ML-r2SCAN gives CoFe2As3 (1 1 6) (No. 115) a surface energy of 0.98 J/m². ML-r2SCAN+rVV10 predicts that Li2TiN2 (1 0 1) (No. 73) has a surface energy of 1.52 J/m². ML-r2SCAN gives DyAgSe2 (1 1 0) (No. 19) a surface energy of 0.52 J/m². ML-r2SCAN+rVV10 gives CaNb2O6 (1 0 1) (No. 136) a surface energy of 1.09 J/m².